Estimated by a model fitted to DFT

Formula	Functional	Remark	Interfacial cleavage energy [J/m²]
Zn(0001)–niobium monoxide-structured NbO(110) interface	ML-estimated r2SCAN+rVV10	this method has passed no lab check, and failed one on pairs that react	2.25